Machine-learning estimates, not calculations

Within estimated r2SCAN+rVV10, a cubic TiRu(111)/trigonal NiTe2(0001) stack is found to have a W_sep of 2.64 J m-2. a cubic Al(111)/orthorhombic NiB(110) stack was studied in estimated r2SCAN+rVV10, where its W_sep equals 3.1 J m-2. P63/mmc Zr(10-10) on C2/m CuAl(10-1) was studied in estimated r2SCAN+rVV10, where its W_sep equals 3.53 J m-2. Within estimated r2SCAN+rVV10, F-43m CdSe(100) on P63/mmc Na3As(0001) is found to have a W_sep of 1 J m-2.